Neural-network predictions for real and hypothetical materials

Calculations on trigonal Ba4P2O9 (P3) with ML-r2SCAN shifted to the HSE06 gap yield a photovoltaic efficiency limit of a 0.5 μm film from direct optical transitions of 0 %.
With ML-r2SCAN shifted to the HSE06 gap, we obtain for cubic K2RbP (Fm-3m) a photovoltaic efficiency limit of a 0.5 μm film from direct optical transitions of 25 %.
With ML-r2SCAN+rVV10 shifted to the HSE06 gap, we obtain for orthorhombic C6H12AuN2O8 (Fdd2) a photovoltaic efficiency limit of a 0.5 μm film from direct optical transitions of 0 %.
With ML-r2SCAN+rVV10 shifted to the HSE06 gap, we obtain for trigonal Bi3LaO9 (P-31m) a photovoltaic efficiency limit of a 0.5 μm film from direct optical transitions of 10 %.
Calculations on orthorhombic AgAl2KO4 (Fddd) with ML-r2SCAN shifted to the HSE06 gap yield a photovoltaic efficiency limit of a 0.5 μm film from direct optical transitions of 0 %.
With ML-r2SCAN+U shifted to the HSE06 gap, we obtain for monoclinic Nb2YbSrP2O11 (C2/m) a photovoltaic efficiency limit of a 0.5 μm film from direct optical transitions of 23 %.
Calculations on triclinic C7H11NO8Sr (P-1) with ML-r2SCAN+rVV10 shifted to the HSE06 gap yield a photovoltaic efficiency limit of a 0.5 μm film from direct optical transitions of 0 %.
Calculations on Ca5SnS6 (P1) with ML-r2SCAN+rVV10 shifted to the HSE06 gap yield a photovoltaic efficiency limit of a 0.5 μm film from direct optical transitions of 5 %.
With ML-r2SCAN shifted to the HSE06 gap, we obtain for trigonal cerium(IV) molybdate (P-3m1) a photovoltaic efficiency limit of a 0.5 μm film from direct optical transitions of 1 %.
With ML-r2SCAN+U shifted to the HSE06 gap, we obtain for triclinic Sc4Co3CaO12 (P1) a photovoltaic efficiency limit of a 0.5 μm film from direct optical transitions of 17 %.
With ML-r2SCAN shifted to the HSE06 gap + spin-orbit coupling, we obtain for monoclinic SrTeSe2 (Pm) a photovoltaic efficiency limit of a 0.5 μm film from direct optical transitions of 19 %.
Calculations on cubic TlLiFr2Br6 (Fm-3m) with ML-r2SCAN+rVV10 shifted to the HSE06 gap yield a photovoltaic efficiency limit of a 0.5 μm film from direct optical transitions of 20 %.
Calculations on rhombohedral Ga2Ba3As4 (R-3) with ML-r2SCAN+rVV10 shifted to the HSE06 gap yield a photovoltaic efficiency limit of a 0.5 μm film from direct optical transitions of 25 %.
Calculations on Li2SnN2 (P-3m1) with ML-r2SCAN shifted to the HSE06 gap yield a photovoltaic efficiency limit of a 0.5 μm film from direct optical transitions of 1 %.
Calculations on tetragonal Mg4Ho8Ba5O21 (I4/m) with ML-r2SCAN+U shifted to the HSE06 gap yield a photovoltaic efficiency limit of a 0.5 μm film from direct optical transitions of 0 %.
Calculations on monoclinic Ge12H6O2S2 (P21/c) with ML-r2SCAN+rVV10 shifted to the HSE06 gap yield a photovoltaic efficiency limit of a 0.5 μm film from direct optical transitions of 20 %.